Estimated by a model fitted to DFT

estimated r²SCAN+rVV10 gives a film of YZn (100) on NaN₃ (011̄2) (remark: this method failed a lab check: work of separation) an interfacial work of separation of 0.82 J m-2.

estimated r²SCAN+rVV10 predicts that a film of fcc Co (111) on IrO₂ (110) has an interfacial work of separation of 2.75 J m-2.

estimated r²SCAN+rVV10 gives a film of RbF (100) on SrMoO₄ (001) an interfacial work of separation of 0.61 J m-2.

estimated r²SCAN+rVV10 gives Fd-3m NdMg2(111) on P63mc AlN(0001)A (remark: this method failed a lab check: work of separation) an interfacial work of separation of 3.32 J m-2.

estimated r²SCAN+rVV10 predicts that C2/m MnPS3(001) on P63mc AlN(0001)B has an interfacial work of separation of 0.92 J m-2.

estimated r²SCAN+rVV10 gives a film of MgB₂ (101̄1) on HfRu (100) an interfacial work of separation of 4.01 J m-2.

estimated r²SCAN+rVV10 gives Pnma IrGe(001) on Fddd Ag2SO4(111) (remark: this method failed a lab check: work of separation) an interfacial work of separation of 1.43 J m-2.

estimated r²SCAN+rVV10 gives a film of Tl (101̄1) on hexagonal MoTe₂ (0001) (remark: this method failed a lab check: work of separation) an interfacial work of separation of 0.52 J m-2.

estimated r²SCAN+rVV10 predicts that a film of TaN (101̄1) [P6̄2m] on Ag (100) has an interfacial work of separation of 1.99 J m-2.

estimated r²SCAN+rVV10 predicts that a film of CaO₂ (001) on MgO (100) has an interfacial work of separation of 0.46 J m-2.

estimated r²SCAN+rVV10 predicts that a film of RuSb₂ (101) on Mg₃NF₃ (100) has an interfacial work of separation of 0.83 J m-2.

estimated r²SCAN+rVV10 gives a film of TiTe₂ (0001) on OsSb₂ (010) (remark: this method failed a lab check: work of separation) an interfacial work of separation of 0.38 J m-2.

estimated r²SCAN+rVV10 predicts that the La (001)/TiSi₂ (111) (C54 type) interface (remark: this method has passed no lab check, and failed one on pairs that react) has an interfacial work of separation of 2.65 J m-2.

estimated r²SCAN+rVV10 predicts that a film of SrPd₅ (0001) on Mo (100) has an interfacial work of separation of 4.58 J m-2.

estimated r²SCAN+rVV10 gives a film of FeS₂ (100) on BaF₂ (111) an interfacial work of separation of 0.57 J m-2.

estimated r²SCAN+rVV10 gives a film of BeO (112̄0) on AgGaS₂ (101) an interfacial work of separation of 0.37 J m-2.

estimated r²SCAN+rVV10 gives a film of CuAu₃ (110) on HfN (100) an interfacial work of separation of 2.41 J m-2.

estimated r²SCAN+rVV10 gives P3221 SiO2(01-11) on Pnma NdScO3(100) an interfacial work of separation of 2.42 J m-2.

estimated r²SCAN+rVV10 gives a film of Co₂MnGa (110) on Se (101̄0) (remark: this method failed a lab check: work of separation) an interfacial work of separation of 2.04 J m-2.

estimated r²SCAN+rVV10 predicts that a film of NdTe (100) on LaRh₂ (110) has an interfacial work of separation of 2.13 J m-2.

estimated r²SCAN+rVV10 predicts that a film of PtSe₂ (0001) on Sc₂C (0001) has an interfacial work of separation of 2.38 J m-2.

estimated r²SCAN+rVV10 gives a film of ScF₃ (110) on NaInS₂ (101̄4) an interfacial work of separation of 0.46 J m-2.

estimated r²SCAN+rVV10 gives a film of PbF₂ (111) on BaMg₂Sb₂ (0001) an interfacial work of separation of 0.9 J m-2.

estimated r²SCAN+rVV10 predicts that a film of PbTi₃O₇ (100) on GdAlO₃ (001) has an interfacial work of separation of 1.78 J m-2.

estimated r²SCAN+rVV10 predicts that a film of VB₂ (101̄1) on Ru₂B₃ (101̄2) has an interfacial work of separation of 3.6 J m-2.

estimated r²SCAN+rVV10 predicts that Ag(111) on ZrSi(111) (FeB structure) (remark: this method has passed no lab check, and failed one on pairs that react) has an interfacial work of separation of 2.21 J m-2.

estimated r²SCAN+rVV10 gives a film of Hf (0001) on SrCu₂O₂ (100) (remark: this method failed a lab check: work of separation) an interfacial work of separation of 2.51 J m-2.

estimated r²SCAN+rVV10 gives Fm-3m Co(111) on Fd-3m LaRh2(111) an interfacial work of separation of 2.83 J m-2.

estimated r²SCAN+rVV10 gives a film of Cs₂Se₃ (110) on LiC (011) an interfacial work of separation of 0.26 J m-2.

estimated r²SCAN+rVV10 predicts that I41/amd Mo2N(001) on Pm-3m TaIr3(100) has an interfacial work of separation of 4.69 J m-2.

estimated r²SCAN+rVV10 gives a film of Ba₂MgWO₆ (100) on SiGe (110) an interfacial work of separation of 1.14 J m-2.

estimated r²SCAN+rVV10 gives a film of Na (110) on LaPd₃ (110) an interfacial work of separation of 1.69 J m-2.